Estimated by a model fitted to DFT

formula, symmetry, case, method, result
zinc-blende indium phosphide, F-43m, Ni at an interstitial site neighboring a Hf-for-In substitution, ML-DFT-HSE06, binding energy (positive if they attract) (Fermi level at the conduction band's bottom) 0.09 eV
alpha-alumina, R-3c, Cl at an interstitial site neighboring a Li-for-Al substitution, ML-estimated DFT-HSE06, binding energy (positive if they attract) (Li_Al(-1) + Cl_i(+1) → Li_Al–Cl_i(0)) 2.07 eV
InGaZnO4 (IGZO), P2/m, "P-for-Zn substitution neighboring a Li-for-In substitution, atomically ordered alloy", estimated DFT-HSE06, binding energy (positive if they attract) (Li_In(-2) + P_Zn(+1) → Li_In–P_Zn(-1)) 0.86 eV
wurtzite gallium nitride, -, Zn-for-Ga substitution neighboring a Hf-for-Ga substitution, estimated DFT-HSE06, binding energy (positive if they attract) (Fermi level at mid-gap) 0.57 eV